Surrogate-model predictions

Compound; Case; Theory; Remark; Result
SiC; La_C + V_C complex [+3], 3C; ML-predicted r2SCAN; -; migration energy 6 eV
m-ZrO2; substitutional Si on the O sublattice paired with a Zn atom occupying a Zr site; surrogate HSE06; shallow levels aren't counted; -3/-4 thermodynamic level below the CBM 1.22 eV
α-BeO; Sc_Be substitutional defect and the Zr_Be substitutional defect side by side; estimated HSE06; -; binding energy associated with Sc_Be(+1) + Zr_Be(+1) → Sc_Be–Zr_Be(+2) -0.18 eV
silicon; extra, interstitial silicon atom beside an I_Si substitution; ML-estimated HSE06; -; binding energy (positive if they attract) (I_Si(0) + Si_i(0) → I_Si–Si_i(0)) 2.59 eV